Machine-learning estimates, not calculations

Crystal & Symmetry & Case & Method & Remark & Result \\
\hline
o-HfO2 & Pca21 & complex of La on the Hf site and a V_Hf vacancy & surrogate HSE06 & - & binding energy with the Fermi level at mid-gap -0.13 eV \\
β-Si3N4 & - & C_N-Li_i complex & ML-predicted HSE06 & - & pair binding energy (C_N(-1) + Li_i(-1) → C_N–Li_i(-2)) -0.19 eV \\
wurtzite GaN & - & Y on the Ga sublattice and the Li-on-Ga substitution on neighbouring sites & estimated HSE06 & shallow levels aren't counted & 0/-1 charge-state transition energy above the VBM 0.7 eV \\
wurtzite AlN & - & I on N's site next to Mo on Al's site & estimated HSE06 & shallow levels aren't counted & transition level above valence band (+5/+4) 0.25 eV \\
cuprite Cu2O & - & interstitially diffusing W [0] & ML-HSE06 & - & long-range migration barrier 1.11 eV \\
BN & F-43m & Mn at a site normally held by B and the Cd_B substitutional defect on neighbouring sites & estimated HSE06 & - & binding energy of the -2 complex -0.56 eV \\
bixbyite Y2O3 & - & Cu_Y-Fe_i complex & ML-predicted HSE06 & - & binding energy (positive if they attract) (Cu_Y(0) + Fe_i(+3) → Cu_Y–Fe_i(+3)) 1.26 eV \\
monoclinic ZrO2 & P21/c & nearest-neighbor pair of Li in place of one Zr atom and C on the O site & estimated HSE06 & shallow levels aren't counted & +5/+3 thermodynamic level (from VBM) 1.27 eV \\
diamond & - & complex of substitutional Mg on the C sublattice and a Mn_i interstitial & surrogate HSE06 & shallow levels aren't counted & depth of the +1/0 level below the CBM 2.99 eV \\
2H-WSe2 & - & Be at a W site beside Al in place of one W atom & estimated HSE06 & - & defect-pair binding energy for Al_W(-1) + Be_W(-1) → Al_W–Be_W(-2) 0.43 eV \\
zinc-blende GaP & F-43m & K interstitial directly beside substitutional F on the P site & ML-estimated HSE06 & - & binding energy when E_F lies at the conduction band's bottom 1.58 eV \\
HfSiO4 & I41/amd & La on Si's site next to Mo on Si's site & estimated HSE06 & shallow levels aren't counted & transition level below conduction band (0/-1) 3.16 eV \\
bixbyite In2O3 & - & Hf on the In sublattice paired with Ca substituting for In at nearest-neighbour distance & ML-predicted HSE06 & - & binding energy in the neutral charge state 2.53 eV \\
bulk 2H-MoS2 & - & nearest-neighbor pair of a Li_i interstitial and Sn replacing a Mo atom & estimated HSE06 & - & neutral-state association energy 1.7 eV \\
Ga2O3 & C2/m & Pd migration by the interstitial mechanism, β-phase, charge 0 & estimated r2SCAN & - & migration barrier 0.41 eV \\
α-quartz GeO2 & P3121 & Al_Ge-Be_Ge pair & ML-estimated HSE06 & - & neutral-state association energy 1.2 eV \\
zinc-blende GaAs & - & one As atom in an interstitial position next to In occupying one Ga site & ML-estimated HSE06 & shallow levels aren't counted & +2/+1 level below the conduction band minimum 1.26 eV \\
alpha-SnO & P4/nmm & Ba_Sn-Ga_O complex & ML-estimated HSE06 & - & pair binding energy at total charge +1 0.36 eV \\
sinoite (Si2N2O) & - & Na replacing a Si atom beside La substituting for Si & estimated HSE06 & shallow levels aren't counted & location of ε(-1/-2) above the valence band edge 2.35 eV \\
zinc-blende BAs & - & Si at an As site beside Al in place of one B atom & estimated HSE06 & - & pair binding energy at total charge -1 -0.18 eV \\
zinc-blende InP & - & Al occupying one In site in the first coordination shell of the Al_In substitutional defect & surrogate HSE06 & - & binding energy evaluated at the conduction band's bottom -0.1 eV \\
ZrSiO4 & I41/amd & F atom at an interstitial site next to a K interstitial & ML-estimated HSE06 & - & charge-conserving binding energy for F_i(+1) + K_i(+1) → F_i–K_i(+2) -0.02 eV \\
diamond cubic Si & Fd-3m & single H interstitial directly beside one Li atom in an interstitial position & ML-estimated HSE06 & - & equilibrium binding energy at the conduction band's bottom 1.09 eV \\
α-Al2O3 & R-3c & Ge_Al-Co_i pair & ML-estimated HSE06 & shallow levels aren't counted & position of the +3/+2 level above the VBM 2.73 eV \\